Estimated by a model fitted to DFT

[ML-r2SCAN] 4H-SiC, interstitial Cr atoms [+3]: energy barrier for diffusion (excluding formation) = 2.84 eV
[surrogate HSE06] β-Si3N4 in P63/m, extra, interstitial nitrogen atom beside calcium replacing a silicon atom (remark: shallow levels aren't counted): transition level below conduction band (+2/+1) = 5.36 eV
[ML-predicted HSE06] CaF2 in Fm-3m, interstitial Br atoms in the +1 charge state, fluorite-type: migration barrier = 1.18 eV
[ML-predicted HSE06] InGaZnO4 in P2/m, Mn on Zn's site next to Sc on Zn's site, an ordered alloy (remark: shallow levels aren't counted): +3/+2 charge-state transition energy above the VBM = 0.14 eV
[ML-estimated HSE06] polar orthorhombic HfO2 in Pca21, substitutional Se on the O sublattice beside substitutional Hf on the O sublattice: pair binding energy for a Fermi level at the conduction band's bottom = 0.81 eV
[surrogate HSE06] wurtzite ZnO, nearest-neighbor pair of an Y_Zn substitution and an As_O substitution: binding energy (positive if they attract) (between neutral defects) = 1.53 eV
[ML-estimated HSE06] zinc-blende SiGe, Cr_Ge-V_Ge pair, an ordered alloy (remark: shallow levels aren't counted): transition level above valence band (0/-1) = 0.56 eV
[surrogate r2SCAN] ZrO2, 0 state of C in interstitial configuration, tetragonal: hopping barrier for long-range diffusion = 1.85 eV
[ML-estimated HSE06] bulk hexagonal BN, Na_B-Zn_B complex: binding energy (Fermi level at mid-gap) = 0.17 eV
[ML-HSE06] wurtzite AlN, Sn_Al substitutional defect as a nearest neighbour of Na at a site normally held by Al (remark: shallow levels aren't counted): transition level above valence band (-1/-3) = 5.34 eV
[ML-estimated HSE06] alpha-quartz SiO2, C on Si's site next to Ga on O's site: binding energy, neutral complex from neutral partners = 2.71 eV
[ML-estimated HSE06] θ-Al2O3, C on the O site beside Br substituting for O: complex binding energy for total charge 0 = 1.07 eV
[ML-estimated r2SCAN] La2O3, 0 state of the Cu interstitial, hexagonal: diffusion barrier = 0.49 eV
[surrogate HSE06] rutile SnO2, V_Sn-Li_i complex: binding energy (Fermi level at the conduction band's bottom) = 3.73 eV
[ML-predicted HSE06] quartz-type GeO2, Li_Ge-Mg_Ge pair: binding energy in the neutral charge state = 2.77 eV
[surrogate r2SCAN] bixbyite In2O3, Ta_i^+2: hopping barrier for long-range diffusion = 1.72 eV